Estimates, from a fitted model

For each compound: ML-estimated volume per atom [Å³]; ML-estimated bulk modulus [GPa]; ML-estimated highest zone-centre phonon frequency [wavenumbers]
Al3H3RuS8 | 17.84 38.7 1624
Na2Si2Se5 | 26.5 19.6 511
La2Tl | 32.6 43.9 112
Cr0.4Ni1.6Hg2OF6 | 13.09 86 696
SrPbSe2O6 [Cmc21] | 16.37 41.2 803
Na2IrO8 [R-3c] | 13.38 30.7 962
Li2Hg3H2Br8O [Cm] | 24.6 19.8 1123
Ca2BBrO3 | 15.95 65 1467
ZnH2C2N4 | 12.08 21.8 3428
SrGeZn | 24.7 52 216
Cd4AgHg2Te | 23.6 46.2 149
Lu2Hg | 25.2 72 118
CaAlRh | 19.68 87 326
SrMgPF | 19.82 59 370
Ag5As(S2Cl)2 | 21.8 35.5 408
As2Nb3Se6 | 20.3 93 309
CeMg2.8Ni0.2 | 25.7 40.7 262
Zn36Al5Ge8 | 16.34 75 279
CeMgCu1.98Mn0.02 | 19.75 61 255
PmPd [Fm-3m] | 23.2 77 117
K6CaBe2F12 | 15.37 35.5 720
MnAgF5 | 13.38 31.4 641
Li6AsS5I | 20.4 28.2 496
Tb3Te3Br2 | 31.7 31.4 182
CsLaZnSe3 | 32.0 22.4 230
H4C12S4Br2Cl2O2 | 15.56 11.0 3248
K2SbAsO6 | 15.12 53 872
KDy(WO4)2 | 13.19 111 930
KCuRhSe3 | 22.6 41.4 255
SbH8C2N4O4F | 9.75 19.3 3603
Os3Sm9S2O9 | 16.79 133 527
MnP3H2O10 | 11.59 44.6 2195